ML estimates for possibly hypothetical materials

crystal, theory, remark, estimated Tauc gap [eV]
"glassy aluminum barium tungsten oxide (W/(Al+Ba+W) = 0.23, Ba/(Al+Ba+W) = 0.22)", ML-r2SCAN with HSE06's shift, a learned potential made the glass; this method failed a lab check, 4.62
glassy Ti-Ge-O (cation ratio Ti:Ge = 81:19), ML-r2SCAN with HSE06's shift, a learned potential made the glass; this method failed a lab check, 4.11
glassy Y-Al-O (cation ratio Y:Al = 62:38), ML-r2SCAN with HSE06's shift, a learned potential made the glass; this method failed a lab check, 5.53
"glassy ZrON (36.7 at.% Zr, 43 at.% O and 20.3 at.% N)", ML-r2SCAN with HSE06's shift, a learned potential made the glass; this method failed a lab check, 3.29
"glassy HfTiON (34 at.% Hf, 2.6 at.% Ti, 43.7 at.% O and 19.7 at.% N)", ML-r2SCAN with HSE06's shift, a learned potential made the glass; this method failed a lab check, 3.38
amorphous La64Nb23Hf13 oxide, ML-r2SCAN with HSE06's shift, a learned potential made the glass; this method failed a lab check, 4.70
"glassy titanium hafnium niobium tantalum oxide (Hf/(Ti+Hf+Nb+Ta) = 0.29, Nb/(Ti+Hf+Nb+Ta) = 0.17, Ta/(Ti+Hf+Nb+Ta) = 0.15)", ML-r2SCAN with HSE06's shift, a learned potential made the glass; this method failed a lab check, 4.21
"glassy tantalum lanthanum zirconium oxide (La/(Ta+La+Zr) = 0.31, Zr/(Ta+La+Zr) = 0.28)", ML-r2SCAN with HSE06's shift, a learned potential made the glass; this method failed a lab check, 5.00
"glassy lanthanum lead hafnium oxide (Pb/(La+Pb+Hf) = 0.34, Hf/(La+Pb+Hf) = 0.11)", ML-r2SCAN with HSE06's shift, a learned potential made the glass; this method failed a lab check, 3.01
amorphous Zn69Ga27W4 oxide, ML-r2SCAN with HSE06's shift, a learned potential made the glass; this method failed a lab check, 2.79
"glassy S-Te-Sb-Ge (23 at.% Te, 15 at.% Sb and 13 at.% Ge, balance S)", ML-r2SCAN with HSE06's shift, a learned potential made the glass; this method failed a lab check, 1.26
"glassy tin indium hafnium oxide (In/(Sn+In+Hf) = 0.3, Hf/(Sn+In+Hf) = 0.14)", ML-r2SCAN with HSE06's shift, a learned potential made the glass; this method failed a lab check, 2.58
glassy niobium germanium oxide (Nb0.97Ge0.03O2.485), ML-r2SCAN with HSE06's shift, a learned potential made the glass; this method failed a lab check, 4.14
amorphous Hf35Sc31La24Al10 oxynitride with 40% N, ML-r2SCAN with HSE06's shift, a learned potential made the glass; this method failed a lab check, 3.44
"glassy tantalum phosphorus aluminum oxide (P/(Ta+P+Al) = 0.34, Al/(Ta+P+Al) = 0.27)", ML-r2SCAN with HSE06's shift, a learned potential made the glass; this method failed a lab check, 5.06
amorphous Zr55Ta45 oxide, ML-r2SCAN with HSE06's shift, a learned potential made the glass; this method failed a lab check, 4.81
"glassy Te-W-Se (26 at.% W and 5 at.% Se, balance Te)", ML-r2SCAN with HSE06's shift, a learned potential made the glass; this method failed a lab check, 1.13
glassy barium zirconium oxide (Zr/(Ba+Zr) = 0.32), ML-r2SCAN with HSE06's shift, a learned potential made the glass; this method failed a lab check, 4.56
amorphous Co94Mg6 oxide, ML-r2SCAN with HSE06's shift, a learned potential made the glass; this method failed a lab check, 3.62
amorphous Hf65Al20Ta15 oxide, ML-r2SCAN with HSE06's shift, a learned potential made the glass; this method failed a lab check, 5.07
amorphous Ni76Zr24 oxynitride with 50% N, ML-r2SCAN with HSE06's shift, a learned potential made the glass; this method failed a lab check, 2.86
"glassy Te-Se-Ge-As (24 at.% Se, 22 at.% Ge and 7 at.% As, balance Te)", ML-r2SCAN with HSE06's shift, a learned potential made the glass; this method failed a lab check, 0.85
amorphous Zr68Te28Ge4 oxide, ML-r2SCAN with HSE06's shift, a learned potential made the glass; this method failed a lab check, 4.15
"glassy Sb-Ag-S (10 at.% Ag and 6 at.% S, balance Sb)", ML-r2SCAN with HSE06's shift, a learned potential made the glass; this method failed a lab check, 0.27
amorphous In29Ge36S8Se27, ML-r2SCAN with HSE06's shift, a learned potential made the glass; this method failed a lab check, 0.40
glassy hafnium scandium oxide (Hf0.83Sc0.17O1.915), ML-r2SCAN with HSE06's shift, a learned potential made the glass; this method failed a lab check, 5.46
amorphous Si65La18Al17 oxide, ML-r2SCAN with HSE06's shift, a learned potential made the glass; this method failed a lab check, 6.62
amorphous Sb29Ag24S38Ga9, ML-r2SCAN with HSE06's shift, a learned potential made the glass; this method failed a lab check, 0.80
"glassy germanium titanium tantalum oxide (Ti/(Ge+Ti+Ta) = 0.37, Ta/(Ge+Ti+Ta) = 0.13)", ML-r2SCAN with HSE06's shift, a learned potential made the glass; this method failed a lab check, 4.56
glassy silicon tantalum oxide (Ta/(Si+Ta) = 0.44), ML-r2SCAN with HSE06's shift, a learned potential made the glass; this method failed a lab check, 5.15
amorphous Al60Zr32Ti8 oxide, ML-r2SCAN with HSE06's shift, a learned potential made the glass; this method failed a lab check, 4.49
"glassy silicon magnesium potassium oxide (Mg/(Si+Mg+K) = 0.21, K/(Si+Mg+K) = 0.12)", ML-r2SCAN with HSE06's shift, a learned potential made the glass; this method failed a lab check, 6.26